Machine-learning estimates, not calculations

Task: estimate the ML-estimated r2SCAN+rVV10 result for the WN (0001) (P-6m2)/SrUO$_{4}$ (01-12) (R-3m) interface (remark: this method failed a lab check: work of separation).
Answer: work of interfacial separation 2.54 J/m2

Q: What does ML-estimated r2SCAN+rVV10 give for the YGe$_{3}$ (010) (Cmcm)/Pt$_{2}$Ge (10-10) (P-62m) interface?
A: The work of interfacial separation is 3.34 J/m2.

Q: What does ML-estimated r2SCAN+rVV10 give for Pm-3m TiRe(111) on Im-3m Ta(110)?
A: The work of interfacial separation is 5.15 J/m2.

Task: estimate the ML-estimated r2SCAN+rVV10 result for the LaAlO$_{3}$ (11-20) (R-3c)/Ca$_{3}$SiO (001) (Pnma) interface.
Answer: work of interfacial separation 1.03 J/m2